Properties predicted by machine learning for possibly hypothetical materials:

Compound	Symmetry	Functional	Bulk elastic modulus [GPa]
Sb₂GaScPS₃	P2₁/c, monoclinic	ML-r2SCAN	28.0